InZn2AgS4 (I-42m) | ML-hybrid DFT (HSE06) | high-frequency dielectric constant 5.53